{"formula": "monoclinic InCs2BTe5", "sg": "Cc, #9", "xc": "ML-r2SCAN shifted to the HSE06 gap", "photovoltaic efficiency limit of a 0.5 μm film from direct optical transitions [%]": 20.2}
{"formula": "orthorhombic UK2TeO7", "sg": "Ama2, #40", "case": "at T = 300 K", "xc": "ML-r²SCAN", "thermal diffusivity of the lattice [mm²/s]": 0.59}
{"formula": "hexagonal TiCuIr2Ba4", "sg": "P-6m2, #187", "xc": "ML-r2SCAN+rVV10", "bulk modulus [GPa]": 22}
{"formula": "rhombohedral CaScV2O6", "sg": "R-3, #148", "xc": "ML-r²SCAN", "unscreened plasma energy of the conduction electrons [eV]": 0.99}
{"formula": "rhombohedral Bi12YB6", "sg": "R-3m, #166", "xc": "ML-r²SCAN", "zero-point energy (ZPE) [meV/atom]": 37.3}
{"formula": "tetragonal La10Se19", "sg": "P42/n, #86", "xc": "ML-r2SCAN+rVV10", "mean atomic volume [Å3/atom]": 26.0}
{"formula": "MnHf5N6", "sg": "C2/m", "xc": "ML-r²SCAN", "mean atomic volume [Å3/atom]": 11.4}
{"formula": "rhombohedral Ni2FeGd", "sg": "R-3m, #166", "xc": "ML-r²SCAN", "intensity reflection coefficient at 450 nm [%]": 56.3}